* Cs$_{4}$Sr$_{2}$Sn$_{2}$Se$_{5}$S$_{5}$ [#2], (010) facet: ML-r²SCAN+rVV10 valence band maximum below the vacuum level 4.07 eV
* Mg$_{2}$Sb$_{6}$Te$_{3}$As$_{2}$O$_{13}$ [#139], O vacancy diffusion, ion charge: -2, path: the easiest: ML-r²SCAN on a learned potential's paths activation energy for migration 0.82 eV
* amorphous Ge$_{40}$Si$_{29}$S$_{31}$ (at.%): ML-r²SCAN+rVV10 (remark: a learned potential made the glass) dens. 3.43 g/cm^3
* W$_{4}$BO$_{3}$ [#221], (100) facet: ML-BEEF-vdW, on RPBE's structures E$_{ads}$(H) from BEEF-vdW -0.45 eV
* ScAl$_{3}$C$_{3}$ [#194], interstitial Al: ML-r²SCAN with HSE06 band edges (remark: further charges may be stable) (1+/0) CTL above the VBM 0.72 eV
* GaTiN [#156]: ML-r2SCAN bulk modulus 153 GPa
* Au [Fm-3m], dilute Pd solute: ML-r2SCAN solution energy E$_{sol}$ (elemental solute reference) -0.25 eV
* R-3m B6O(10-11) on I-42m Cu2ZnSiTe4(001): ML-r²SCAN+rVV10 with HSE06 band edges valence band offset ΔE$_{v}$ (positive if lower in the substrate) -1.00 eV